Estimated by a model fitted to DFT

zinc-blende ZnS, 1NN complex of the B_Zn substitutional defect with the S monovacancy | surrogate HSE06 (remark: shallow levels aren't counted) | E(+3/+1) − E_VBM: 1.27 eV
o-HfO2 (space group Pca21), nearest-neighbour configuration of Ta occupying one Hf site and one P atom in place of a host Hf atom | ML-estimated HSE06 (remark: shallow levels aren't counted) | thermodynamic -3/-4 level above the valence band: 5.5 eV
4H-SiC, nearest-neighbor pair of an O_C substitution and Be at a C site | surrogate HSE06 (remark: shallow levels aren't counted) | thermodynamic +1/0 level above the valence band: 0.66 eV
monoclinic ZrO2, Cu interstitial beside the Zr vacancy | ML-estimated HSE06 (remark: shallow levels aren't counted) | ε(-1/-2) − E_V: 1.8 eV
bixbyite In2O3 (space group Ia-3), one Be atom in place of a host In atom with an empty In lattice site as its nearest neighbour | ML-HSE06 (remark: shallow levels aren't counted) | -1/-3 level relative to the VBM: 2.51 eV
fluorite CeO2, Ce_O-P_O pair | ML-estimated HSE06 (remark: shallow levels aren't counted) | transition level above valence band (+4/+2): 2.38 eV
diamond-cubic Ge (space group Fd-3m), Ga replacing a Ge atom beside Cl substituting for Ge | ML-predicted HSE06 (remark: shallow levels aren't counted) | transition level for +1/0 relative to the VBM: 0.49 eV
β-Si3N4 (space group P63/m), phosphorus in place of one nitrogen atom paired with substitutional zirconium on the silicon sublattice | ML-predicted HSE06 (remark: shallow levels aren't counted) | transition level above valence band (0/-1): 4.13 eV